Machine-learning estimates, not calculations

When Al on Si's site next to Nb on C's site in 4H-SiC [P63mc] is calculated with estimated HSE06, the pair binding energy (Al_Si(-1) + Nb_C(+2) → Al_Si–Nb_C(+1)) is 1.49 eV.